Calculated results with some random noise added

| formula | space group | case | method | remark | result |
|---|---|---|---|---|---|
| o-hafnium(IV) oxide | Pca2_1 | magnesium–vacancy defect pair (Mg_Hf–V_O) | approximate DFT-HSE06 | - | ε(4-/2-) − Ev 5.38 eV |
| α-Al2O3 | R-3c | Hf on Al's site next to a vacancy of O | approximate DFT-HSE06 | - | acceptor ionization energy (-/0) 6.52 eV |
| 4H-carborundum | - | phosphorus–oxygen defect pair (P_Si–O_i) | approximate DFT-HSE06 | at or just beyond a band edge in HSE06 | ε(+/2+) − Ev 0.14 eV |